## Ti in Ir at 600 K
ML-DFT-r2SCAN results
grain-boundary segregation free energy ΔG_seg: -0.21 eV

## F in Ti at 850 K
ML-DFT-r2SCAN results
grain-boundary segregation free energy ΔG_seg: -0.15 eV

## Ti in Cu at 800 K
ML-DFT-r2SCAN results
grain-boundary segregation free energy ΔG_seg: -0.42 eV

## Hg in Al at 400 K
ML-DFT-r2SCAN results
grain-boundary segregation free energy ΔG_seg: -0.46 eV

## Zn in Ag at 700 K
ML-DFT-r2SCAN results
grain-boundary segregation free energy ΔG_seg: -0.14 eV

## Cl in Ta at 400 K
ML-DFT-r2SCAN results
grain-boundary segregation free energy ΔG_seg: -1.91 eV

## calcium in copper at 500 K
ML-DFT-r2SCAN results
grain-boundary segregation free energy ΔG_seg: -1.39 eV

## arsenic in nickel at 600 K
ML-DFT-r2SCAN results
grain-boundary segregation free energy ΔG_seg: -0.63 eV

## hafnium in silver at 500 K
ML-DFT-r2SCAN results
grain-boundary segregation free energy ΔG_seg: -0.10 eV

## platinum in titanium at 900 K
ML-DFT-r2SCAN results
grain-boundary segregation free energy ΔG_seg: -0.42 eV

## rhodium in titanium at 600 K
ML-DFT-r2SCAN results
grain-boundary segregation free energy ΔG_seg: -0.51 eV

## B in Ni at 700 K
ML-DFT-r2SCAN results
grain-boundary segregation free energy ΔG_seg: -1.60 eV

## osmium in nickel at 850 K
ML-DFT-r2SCAN results
grain-boundary segregation free energy ΔG_seg: -0.15 eV

## Pt in an hcp Co matrix (T = 700 K)
ML-DFT-r2SCAN results
grain-boundary segregation free energy ΔG_seg: -0.24 eV

## Tl in Ti at 650 K
ML-DFT-r2SCAN results
grain-boundary segregation free energy ΔG_seg: -0.33 eV

## boron in molybdenum at 850 K
ML-DFT-r2SCAN results
grain-boundary segregation free energy ΔG_seg: -2.90 eV

## fluorine in nickel at 500 K
ML-DFT-r2SCAN results
grain-boundary segregation free energy ΔG_seg: -1.47 eV

## vanadium in aluminum at 600 K
ML-DFT-r2SCAN results
grain-boundary segregation free energy ΔG_seg: -0.22 eV

## sodium in iridium at 550 K
ML-DFT-r2SCAN results
grain-boundary segregation free energy ΔG_seg: -0.95 eV

## sodium in gold at 650 K
ML-DFT-r2SCAN results
grain-boundary segregation free energy ΔG_seg: -0.23 eV

## fluorine in molybdenum at 700 K
ML-DFT-r2SCAN results
grain-boundary segregation free energy ΔG_seg: -2.67 eV

## Li in Pt at 800 K
ML-DFT-r2SCAN results
grain-boundary segregation free energy ΔG_seg: 0.03 eV

## Ru in hcp Co at 700 K
ML-DFT-r2SCAN results
grain-boundary segregation free energy ΔG_seg: -0.20 eV

## Sr in Pt at 850 K
ML-DFT-r2SCAN results
grain-boundary segregation free energy ΔG_seg: -1.45 eV

## hydrogen in titanium at 550 K
ML-DFT-r2SCAN results
grain-boundary segregation free energy ΔG_seg: 0.01 eV

## Ni in Mo at 400 K
ML-DFT-r2SCAN results
grain-boundary segregation free energy ΔG_seg: -1.24 eV

## iodine in nickel at 400 K
ML-DFT-r2SCAN results
grain-boundary segregation free energy ΔG_seg: -1.35 eV

## H in Au at 800 K
ML-DFT-r2SCAN results
grain-boundary segregation free energy ΔG_seg: -0.12 eV

## gold in aluminum at 400 K
ML-DFT-r2SCAN results
grain-boundary segregation free energy ΔG_seg: -0.47 eV

## iodine in tantalum at 500 K
ML-DFT-r2SCAN results
grain-boundary segregation free energy ΔG_seg: -1.26 eV

## I in Ir at 550 K
ML-DFT-r2SCAN results
grain-boundary segregation free energy ΔG_seg: -1.81 eV

## magnesium in molybdenum at 750 K
ML-DFT-r2SCAN results
grain-boundary segregation free energy ΔG_seg: -0.50 eV